# A fitted model's guesses for known or invented materials (not first-principles results)

Within ML-r2SCAN meta-GGA, Gd2PdSb4 (P-4m2) is found to have a plasma frequency of 4.25 eV.
A dilute W dopant in Bi (elemental bismuth) (R-3m) was studied in ML-r2SCAN+rVV10, where its heat of solution from its element equals 3.96 eV.